Approximate values from a learned model for materials that may not exist (not first-principles results).

Crystal  Symmetry  System  Theory  Result
neodymium phosphate  I-4  temperature: 300  ML-DFT (r2SCAN)  mean lattice thermal conductivity with one isotope of each element at 300 K by the Boltzmann equation in r2SCAN 5.3 W/(m K)
VCu2RbSe2S2  Ama2  calculated at 300 K  ML-DFT (r2SCAN)  isotopically pure lattice thermal conductivity 0.75 W/(m K)
Ga2TeS2  I41md  -  ML-r²SCAN+rVV10  mean lattice thermal conductivity with one isotope of each element at 300 K by the Boltzmann equation in r2SCAN 4.8 W/(m K)
Bi3YGe3Se9S3  R3c  calculated at 300 K  ML-DFT (r2SCAN)  isotopically pure lattice thermal conductivity 0.43 W/(m K)
GeMoSe5  P1  -  ML-DFT (r2SCAN)  mean lattice thermal conductivity with one isotope of each element at 300 K by the Boltzmann equation in r2SCAN 3.5 W/(m K)
Li2NH  Pnma  -  ML-r²SCAN+rVV10  mean lattice thermal conductivity with one isotope of each element at 300 K by the Boltzmann equation in r2SCAN 5.9 W/(m K)
AgBa2As  Fm-3m  calculated at 300 K  ML-r²SCAN+rVV10  isotopically pure lattice thermal conductivity 1.06 W/(m K)
TcNbMnNa3O8  P21  -  ML-DFT (r2SCAN)  mean lattice thermal conductivity with one isotope of each element at 300 K by the Boltzmann equation in r2SCAN 2.99 W/(m K)
SrZnCl4  Imma  -  ML-DFT (r2SCAN)  mean lattice thermal conductivity with one isotope of each element at 300 K by the Boltzmann equation in r2SCAN 0.84 W/(m K)
Rb6OI4  R-3c  calculated at 300 K  ML-r²SCAN+rVV10  isotopically pure lattice thermal conductivity 0.40 W/(m K)
MnFeLa2O6  R-3  calculated at 300 K  ML-r²SCAN+U  isotopically pure lattice thermal conductivity 2.36 W/(m K)
Sr4HgO5  I-4m2  -  ML-DFT (r2SCAN)  mean lattice thermal conductivity with one isotope of each element at 300 K by the Boltzmann equation in r2SCAN 3.21 W/(m K)